Rough figures, taken from calculations and perturbed at random

At the approximate HSE06 level, N substituting for O next to N in place of one O atom in rutile GeO2 shows a binding energy (attraction positive) for N_O(-1) + N_O(0) → N_O–N_O(-1) of -0.06 eV.

According to approximate HSE06, a vacancy of O next to a vacancy of O in antiferrodistortive SrTiO3 (remark: sensitive to the host's soft mode; the perfect host can distort, which the reference lacks; v_O–v_O(+4) may not be converged) has a complex binding energy for total charge +4 of 0.02 eV.

According to approximate HSE06, one Sc atom in place of a host Hf atom immediately neighbouring Al substituting for Zr in HfZrO4 in Pc (an ordered alloy) (remark: Al_Zr–Sc_Hf can rearrange into a lower defect) has a complex binding energy, Al_Zr(-1) + Sc_Hf(-1) → Al_Zr–Sc_Hf(-2) of -0.07 eV.

At the approximate HSE06 level, C on O's site next to Mg on Hf's site in polar orthorhombic HfO2 shows an energy gain upon C_O(+1) + Mg_Hf(-2) → C_O–Mg_Hf(-1) of 0.98 eV.

At the approximate HSE06 level, the Se monovacancy directly beside a vacancy left by a missing Se atom in zinc-blende ZnSe in F-43m shows a binding energy (Fermi level at the valence band's top) of -1.74 eV.

According to approximate HSE06, one Mo atom in place of a host W atom directly beside interstitial H in 2H-WS2 in P63/mmc has a binding energy (positive if they attract) (Mo_W(0) + H_i(-1) → Mo_W–H_i(-1)) of 0.54 eV.

According to approximate HSE06, a complex of a C_N substitution and interstitial Li in wurtzite GaN has a binding energy for E_F pinned at the conduction band's bottom of 0.65 eV.

At the approximate HSE06 level, P replacing a Se atom beside N substituting for Se in bulk 2H-WSe2 shows an energy lowering upon pairing, N_Se(0) + P_Se(-1) → N_Se–P_Se(-1) of 0.27 eV.

At the approximate HSE06 level, the Zn_Ga-V_Ga pair in zinc-blende GaSb (remark: the host may rearrange around Zn_Ga–v_Ga(0)) shows an energy lowering upon pairing, Zn_Ga(-1) + v_Ga(-1) + 2 h⁺ → Zn_Ga–v_Ga(0) of 0.47 eV.

According to approximate HSE06, an interstitial O atom and Ge occupying one Si site on neighbouring sites in 4H-SiC in P63mc has a binding energy (positive if they attract) (Fermi level at the conduction band's bottom) of -0.19 eV.

According to approximate HSE06, the nearest-neighbour configuration of Ti on the Hf sublattice and the V_Hf defect in hafnon, HfSiO4 (remark: the host may rearrange around Ti_Hf–v_Hf(+2); the host may rearrange around v_Hf(+2)) has a stabilization energy of the pair in Ti_Hf(0) + v_Hf(+2) → Ti_Hf–v_Hf(+2) of 0.59 eV.

At the approximate HSE06 level, Sn at a C site beside Si in place of one C atom in diamond shows a binding energy (positive if they attract) (Si_C(0) + Sn_C(0) + h⁺ → Si_C–Sn_C(+1)) of -1.63 eV.

According to approximate HSE06, the nearest-neighbour configuration of a single C atom replacing Ge and the In_Ge substitutional defect in Ge-I has a binding energy of the neutral pair of 0.49 eV.

According to approximate HSE06, the first-neighbour pair formed by Mg on the Al sublattice and Ca substituting for La in rhombohedral LaAlO3 has a binding energy of the complex formed via Ca_La(-1) + Mg_Al(-1) → Ca_La–Mg_Al(-2) of -0.66 eV.

At the approximate HSE06 level, B on Si's site next to Si on N's site in beta-Si3N4 in P63/m (remark: B_Si–Si_N(-2) can rearrange into a lower defect; B_Si–Si_N can rearrange into a lower defect) shows a binding energy for B_Si(-1) + Si_N(-1) → B_Si–Si_N(-2) of 0.15 eV.

According to approximate HSE06, the N_O substitutional defect in the first coordination shell of Sb at a site normally held by Sn in cassiterite (SnO2) (remark: N_O–Sb_Sn(+6) may not be converged; the host may rearrange around N_O–Sb_Sn(+6); N_O(+5) can rearrange into a lower defect; N_O(+5) may not be converged; the host may rearrange around N_O(+5)) has a Fermi-level-dependent binding energy at the valence band's top of -0.62 eV.

According to approximate HSE06, C on O's site next to Cl on O's site in alpha-Al2O3 has a binding energy (positive if they attract) (Fermi level at mid-gap) of 0.45 eV.

At the approximate HSE06 level, a nearest-neighbor pair of S replacing an As atom and substitutional Be on the Ga sublattice in CuAu-I ordered InGaAs2 in P-4m2 (an ordered alloy) shows a neutral binding energy of 1.27 eV.

According to approximate HSE06, the 1NN complex of interstitial H with the V_O defect in bixbyite Sc2O3 has a binding energy (positive if they attract) (v_O(+2) + H_i(+1) → v_O–H_i(+3)) of -0.18 eV.

According to approximate HSE06, the 1NN complex of a single Mg atom replacing Al with the H interstitial in 2H-AlN has a binding energy of the complex formed via Mg_Al(0) + H_i(+1) → Mg_Al–H_i(+1) of 0.74 eV.

According to approximate HSE06, a complex of a Nb atom occupying a Mo site and a missing Mo atom in bulk 2H-MoS2 has a binding energy for all-neutral constituents of 0.38 eV.

At the approximate HSE06 level, the V_Ga-H_i pair in zinc-blende GaAs (remark: v_Ga–H_i can rearrange into a lower defect; v_Ga can rearrange into a lower defect) shows a binding energy in the neutral charge state of 2.9 eV.

According to approximate HSE06, Mg replacing a Si atom paired with N at an O site in α-quartz SiO2 (remark: Mg_Si–N_O(-3) may not be converged; Mg_Si–N_O can rearrange into a lower defect) has a binding energy associated with Mg_Si(-2) + N_O(-1) → Mg_Si–N_O(-3) of -1.77 eV.

According to approximate HSE06, Mg on Ti's site next to interstitial H in anatase TiO2 (remark: the host may rearrange around Mg_Ti–H_i(+1)) has an association energy for Mg_Ti(0) + H_i(+1) → Mg_Ti–H_i(+1) of 0.51 eV.

According to approximate HSE06, N on O's site next to a vacancy of Zn in InGaZnO4 in P2/m (an ordered alloy) (remark: the host may rearrange around N_O–v_Zn(0); N_O–v_Zn can rearrange into a lower defect; the host may rearrange around v_Zn(0)) has a binding energy (positive if they attract) (between neutral defects) of 1.77 eV.

According to approximate HSE06, a nearest-neighbor pair of a vacancy on the zinc site and substitutional silver on the zinc sublattice in zinc-blende ZnS (remark: Ag_Zn–v_Zn can rearrange into a lower defect) has a binding energy (positive if they attract) (Ag_Zn(-1) + v_Zn(-1) → Ag_Zn–v_Zn(-2)) of 0.08 eV.